Within ML-r2SCAN+rVV10, amorphous B₀.₅₃Si₀.₄₇O₁.₄₄N₀.₁₉₆ (remark: a learned potential made the glass) is found to have an elastic modulus of 49.7 GPa. K₂Cu₂HfSe₄ in C2/m, no. 12 was studied in ML-r2SCAN, where its modulus of rigidity (G) equals 23.0 GPa. the interface between TaC and 6H-SiC (000-1) was studied in ML-r2SCAN with HSE06 band edges (remark: this method failed a lab check), where its electron Schottky barrier equals 0.08 eV. a (001)-oriented Sc₁₃Sn₅Ir₂PdRu₇Pt₆ surface in P4mm, no. 99 was studied in ML-r2SCAN, where its E_surf equals 1.45 J/m^2. Within ML-DD-RSH-CAM, the lithium interstitial in Hf₂TiS₆ in C2/m, no. 12 (remark: further charges may be stable) is found to have a (0/+1) charge transition level above the VBM of 1.20 eV. a ScAl₃ (111)/GaP (111)B junction was studied in ML-r2SCAN+rVV10 (remark: this method failed a lab check), where its separation work equals 1.81 J/m^2. Within ML-r2SCAN+rVV10 with HSE06 band edges, SmSI (0001)/InP (100) (remark: 4f levels left out) is found to have a valence band discontinuity ΔEv (positive if higher in SmSI) of -1.88 eV. Within ML-r2SCAN+rVV10, F₂₄H₁₆FeN₁₀Se₂ in P-1, no. 2 is found to have a conduction-band effective mass of 18.1 m₀. Within an ML model of the study of a defect (r2SCAN, against HSE06's band edges), the indium interstitial in LiAlAs₂ in P-42₁m, no. 113 (remark: further charges may be stable) is found to have a defect formation energy E_f (EF at midgap, most favorable chemical potentials) of 2.69 eV. Within ML-r2SCAN, CuMgInF6 in P42nm is found to have a bulk modulus of 86 GPa. amorphous Ir74Y18Al8 oxynitride with 69% N was studied in ML-r2SCAN+rVV10 (remark: a learned potential made the glass), where its per-atom formation energy equals -0.85 eV per atom. The (111) surface of U2NiSi3 in Fmmm was studied in ML-RPBE, where its DFT (RPBE) adsorption energy for N* equals -1.46 eV. SnAgScSe₃ in I-4, no. 82 was studied in ML-r2SCAN, where its estimated Eg equals 1.44 eV. a SiTe₂ (0001)/RbAgO (110) junction was studied in ML-r2SCAN+rVV10 (remark: this method failed a lab check), where its separation work equals 0.30 J/m^2. Within ML-HSE06, CrO2 in Pbcn is found to have an estimated Eg of 0.25 eV. Within ML-r2SCAN+rVV10, Ba₂LaPaAs₄ in P2/m, no. 10 is found to have an effective mass of holes of 0.52 m₀. The Sr_Te–Te_Sr double antisite in SrSnTe₂ in C2/m, no. 12 (charge: 0) was studied in ML-r2SCAN+rVV10, where its formation energy of a pair of neighbouring anti-site defects equals 5.26 eV. InSnHg₂ICl₄ in P1, no. 1 was studied in ML-r2SCAN+rVV10, where its estimated Eg equals 1.92 eV. Within ML-r2SCAN+rVV10 with HSE06 band edges, P-4m2 Si3Ge(210) [diamond structure (310)] on Amm2 BaTiO3(100) is found to have a valence band discontinuity ΔEv (positive if higher in Si₃Ge) of 2.96 eV. a (111)-oriented yttrium oxytungstate surface in P4₂/mnm, no. 136 (from the bulk band edges) was studied in ML-HSE06, where its ionization potential equals 7.33 eV. Na2ZnS3 in P21/c was studied in ML-r2SCAN, where its estimated Eg equals 2.27 eV. Within ML-r2SCAN+rVV10, PbO (001) covered by Al₃Sc (111) (remark: this method failed a lab check) is found to have an ideal work of separation (W_sep) of 0.48 J/m^2. Within ML-r2SCAN+rVV10, B₂TeS₂ in P2₁/c, no. 14 is found to have an estimated Eg of 1.66 eV. a (01-11)-oriented KBiMo₂O₈ surface in P3m1, no. 156 was studied in ML-r2SCAN, where its ionization potential equals 7.20 eV.